crystal & functional & remark & electron barrier [eV] \\
\hline
P6/mmm ZrB2(10-11) on Fd-3m MgAl2O4(110) & ML-r2SCAN+rVV10 with HSE06 band edges & this method failed a lab check & 3.00 \\